All values below are estimates from a machine-learned model of what the named method would give, not calculations or measurements. Some random noise has been added.

Modelling the vacancy-dopant cluster SAl2V in elemental silicon-I with surrogate HSE06, one finds that the total binding energy (fully separated minus clustered, neutral charge states throughout) is 5.6 eV.
For reference, the surrogate HSE06 neutral-interstitial binding energy for an extra Na atom between lattice sites attached to the Bi4V complex in diamond-cubic Ge (Fd-3m) is about 0.69 eV.
Question: For a pair made of an interstitial tantalum atom and an interstitial chromium atom in Si, what is the binding energy (positive if they attract) (between neutral defects) in surrogate HSE06? Answer: 1.17 eV.
If you need the binding energy (positive if they attract) (between neutral defects) for the ($\mathrm{Pt_{Si}}$–$\mathrm{P_{Si}}$) defect complex in zincblende SiGe (compositionally ordered alloy), surrogate HSE06 gives 1.15 eV.
Surrogate HSE06 binding energy (positive if they attract) (between neutral defects) for a pair made of a Ru atom occupying a Si lattice site and an interstitial C atom in zinc-blende SiGe (ordered arrangement of the alloy atoms): about 1.5 eV.
Next is Ti(Si)–Hᵢ in diamond cubic Si (Fd3̄m), where surrogate HSE06 puts the binding energy Eb (energy released on pairing) for neutral defects at 1.4 eV.
Modelling a ruthenium–sulfur defect pair (Ruᵢ–Sᵢ) in Ge (germanium) with surrogate HSE06, one finds that the Eb (positive = bound) for neutral pair from neutral constituents is about 1.5 eV.
Here the complex binding energy (positive means attraction) for neutral pair from neutral constituents for the Fe$_\text{Si}$-Mn$_\text{Ge}$ complex in zinc-blende Si$_{0.5}$Ge$_{0.5}$ (chemically ordered alloy) is given by surrogate HSE06 as 1.5 eV.
[surrogate HSE06] The incremental binding energy (separate cluster and interstitial minus the combined complex, all neutral) for Ni at an interstitial site held at the vacancy-centred Bi3V cluster in α-Ge is about 1.3 eV.
For the binding energy (positive if they attract) (between neutral defects) of an interstitial manganese atom adjacent to an interstitial nickel atom in elemental silicon, surrogate HSE06 yields 0.89 eV.
As for Ag_Ge-Mn_i in zinc-blende GeSi (modeled as an ordered alloy), the association energy for neutral defects (> 0 is attractive) with surrogate HSE06 comes out at 1.7 eV.
Modelling the complex formed by a Sc atom occupying a Si lattice site and a vanadium atom occupying a Si lattice site in zincblende Si0.5Ge0.5 (ordered alloy) with surrogate HSE06, one finds that the association energy (neutral pair from neutral constituents, positive means attraction) is 1.2 eV.
Note on the vacancy-dopant cluster InPV in Si-I: cluster binding energy (isolated neutral vacancy and dopants minus the neutral cluster) with surrogate HSE06 is about 4.0 eV.
Here the total binding energy (neutral cluster relative to all its separate neutral parts, positive if bound) for a vacancy with two S and two B on neighbouring lattice sites in diamond cubic Si (Fd-3m) is given by surrogate HSE06 as 7.15 eV.
For reference, the surrogate HSE06 total binding energy (energy released on assembling the neutral cluster from isolated neutral defects) for a complex of one vacancy and one B and two S on adjoining lattice sites in diamond cubic silicon is 6.4 eV.
Surrogate HSE06 | a nearest-neighbor Cd_Si–Co_i pair in diamond cubic silicon (Fd-3m, cubic) | binding energy (positive if they attract) (between neutral defects) | 1.7 eV
